Calculated results with some random noise added

crystal	symmetry	case	method	remark	fixed-charge binding energy for Sc_Si(-1) + v_Si(-3) → Sc_Si–v_Si(-4) [eV]
4H-SiC	P63mc	Sc_Si-V_Si pair	approximate HSE06	Sc_Si–v_Si(-4) may not be converged; Sc_Si–v_Si can rearrange into a lower defect; v_Si can rearrange into a lower defect	-0.36